Output of a DFT surrogate for possibly hypothetical materials (not calculations).

When the interchange of one Si atom and one Sn atom in TiSnSi (P21) (charge: 0) is calculated with ML-r²SCAN, the site-exchange energy for two neighboring atoms is 0.03 eV.
When β-Al0.25In0.25Ga1.5O3/β-(AlxGa1−x)2O3 (x = 0.625), strained to β-Al0.25In0.25Ga1.5O3 (010) is calculated with an ML model of a dielectric-dependent hybrid + spin-orbit coupling (remark: this method failed a lab check), the VBO (β-Al0.25In0.25Ga1.5O3 − β-Al1.25Ga0.75O3) is 0.07 eV.
When the (20-1) Cd2NiTa2O8 surface (C2/m) is calculated with ML-r²SCAN, the surface formation energy is 0.86 J/m2.
We ran ML-HSE on BaLu2O4 (Fd-3m) and found that its clamped-ion dielectric permittivity ε(∞) is 3.54.
When Y4CoIn3 (P4/mmm) is calculated with ML-r²SCAN, the predicted E_gap is 0.00 eV.
We ran ML-r²SCAN on TiTaRh (Cmcm) and found that its ΔH_f is -0.52 eV atom⁻¹.
When PtSi2O6 (P-1) is calculated with ML-r²SCAN, the ion-clamped dielectric constant (r²SCAN) is 3.36.
When HoMg2S3 (P-3m1) is calculated with ML-r2SCAN+rVV10, the bulk modulus is 89 GPa.
We ran ML-r2SCAN with HSE06 band edges on Zr2Ni/Ge(100) (remark: this method failed a lab check) and found that its n-type SBH is 0.45 eV.
We ran ML-r²SCAN on a-Al27.3Si12.3O50.1N10.3 (remark: a learned potential made the glass) and found that its static dielectric constant is 7.8.
We ran ML-r²SCAN on the (10-10) La3Pt4Cu11 surface (P-62m) and found that its surface formation energy is 1.32 J/m2.
When Sc2TiSe4 (C2/m) is calculated with ML-r²SCAN (remark: without LO-TO splitting), the maximum zone-center phonon frequency (no LO-TO splitting) is 294 cm^-1.
When a solid solution of lithium in copper at a temperature of 900 K is calculated with ML-r²SCAN, the free energy of grain boundary segregation is -0.23 eV.
When V12Sb3P (Pmmm) is calculated with ML-r²SCAN, the plasma frequency ω_p is 2.19 eV.
We ran ML-r2SCAN+rVV10 on Sn2TeI2 (Cmcm) and found that its bulk modulus is 19.0 GPa.
When a neutral cobalt vacancy in FeCoNiIr (Pmmm) (Co-rich) is calculated with ML-r²SCAN, the E_f is 1.77 eV.
When Ta12V (I-4m2) is calculated with ML-r²SCAN, the bulk modulus is 195 GPa.
We ran ML-r2SCAN with HSE06's shift on a-Al-Si-Hf-O (cation ratio Al:Si:Hf = 45:37:18) (remark: a learned potential made the glass; this method failed a lab check) and found that its predicted Tauc gap energy E_T is 6.13 eV.
When amorphous gallium-germanium-silicon-sulfur (33 at.% Ga, 38 at.% Ge, 7 at.% Si and 22 at.% S) is calculated with ML-r2SCAN+D3 (remark: a learned potential made the glass), the predicted band gap excluding tail states is 1.58 eV.
We ran ML-r²SCAN on the crystalline Hf3MoN4/a-HfO2 interface (remark: a learned potential made the glass) and found that its work of separation W_sep without relaxation is 2.45 J/m2.
When a-Si33.8Sr3.9Y1.2O36.7N24.4 is calculated with ML-HSE (remark: a learned potential made the glass), the predicted band gap including tail states is 4.36 eV.
We ran ML-r²SCAN on Ba2NiZn2P3 (P63/mmc) and found that its plasma frequency ω_p is 2.55 eV.
We ran ML-r²SCAN on Ba4MgO5 (C2/m) and found that its ion-clamped dielectric constant (r²SCAN) is 4.01.
We ran ML-r2SCAN+rVV10 with HSE06 band edges on monolayer HfS2 on Sn(101) (remark: this method failed a lab check) and found that its n-type SBH is 0.28 eV.